YPtSb (F-43m), W on Sb's site
functional: ML-HSE06
remark: further charges may be stable
transition level ε(0/−) measured down from the CBM: 0.39 eV

SrIr2O4 (#4), vanadium-for-Ir substitution
functional: ML-r2SCAN with HSE06 band edges
remark: further charges may be stable
transition level ε(0/−) measured down from the CBM: 0.80 eV

Cu3NbSe4 (Pmm2), interstitial Se
functional: ML-HSE06
remark: further charges may be stable
transition level ε(0/−) measured down from the CBM: 0.44 eV

RuPS (P21/c), As on S's site
functional: ML-r2SCAN with HSE06 band edges
remark: further charges may be stable
transition level ε(0/−) measured down from the CBM: 1.01 eV

YZnPO (#166), Dy_Zn
functional: ML-HSE06
remark: further charges may be stable; 4f levels left out
transition level ε(0/−) measured down from the CBM: 0.34 eV

Ag3NbTe4 (P-43m), interstitial Te
functional: ML-r2SCAN+rVV10 with HSE06 band edges
remark: further charges may be stable
transition level ε(0/−) measured down from the CBM: 0.45 eV

GeSe2 (I-42d), As on Se's site
functional: ML-DD-RSH-CAM
remark: further charges may be stable
transition level ε(0/−) measured down from the CBM: 1.34 eV

BaSr2GaO4F (#140), Va_F
functional: ML-HSE06
remark: further charges may be stable
transition level ε(0/−) measured down from the CBM: 1.03 eV

CuMnGaSe3 (#8), Mn_Ga
functional: ML-HSE06
remark: further charges may be stable
transition level ε(0/−) measured down from the CBM: 1.15 eV

BeV2O6 (#8), vanadium self-interstitial
functional: ML-r2SCAN with HSE06 band edges
remark: further charges may be stable
transition level ε(0/−) measured down from the CBM: 0.75 eV

Pb2ZrTiO6 (P4mm), interstitial H
functional: ML-HSE06
remark: further charges may be stable
transition level ε(0/−) measured down from the CBM: 0.22 eV

Sr2CdBiSb (#36), Ge_Sb
functional: ML-r2SCAN+rVV10 with HSE06 band edges
remark: further charges may be stable
transition level ε(0/−) measured down from the CBM: 0.66 eV

Mg2SiO4 (#74), N_O
functional: ML-HSE06
remark: further charges may be stable
transition level ε(0/−) measured down from the CBM: 3.73 eV

NbRuSb (#216), Sn_Sb
functional: ML-r2SCAN with HSE06 band edges
remark: further charges may be stable
transition level ε(0/−) measured down from the CBM: 1.04 eV

BeSe (#216), Fe_Se
functional: ML-r2SCAN with HSE06 band edges
remark: further charges may be stable
transition level ε(0/−) measured down from the CBM: 1.61 eV

SeO2 (#43), Br_Se
functional: ML-r2SCAN with HSE06 band edges
remark: further charges may be stable
transition level ε(0/−) measured down from the CBM: 2.38 eV

Cd3SSe2 (Cc), N on Se's site
functional: ML-r2SCAN+rVV10 with HSE06 band edges
remark: further charges may be stable
transition level ε(0/−) measured down from the CBM: 1.42 eV

TiPd2O4 (#135), Nb_Ti
functional: ML-r2SCAN with HSE06 band edges
remark: further charges may be stable
transition level ε(0/−) measured down from the CBM: 0.11 eV

TiO2 (Pbcn), Nb on Ti's site
functional: ML-HSE06
remark: further charges may be stable
transition level ε(0/−) measured down from the CBM: 0.27 eV

BaSiN2 (Cmce), Co on Si's site
functional: ML-r2SCAN with HSE06 band edges
remark: further charges may be stable
transition level ε(0/−) measured down from the CBM: 2.89 eV

LaOF (#129), N_O
functional: ML-r2SCAN with HSE06 band edges
remark: further charges may be stable
transition level ε(0/−) measured down from the CBM: 4.19 eV

RhSiO3 (P-31m), O vacancy
functional: ML-r2SCAN with HSE06 band edges
remark: further charges may be stable
transition level ε(0/−) measured down from the CBM: 0.84 eV

As2GeO4 (Fd-3m), O vacancy
functional: ML-r2SCAN with HSE06 band edges
remark: further charges may be stable
transition level ε(0/−) measured down from the CBM: 1.25 eV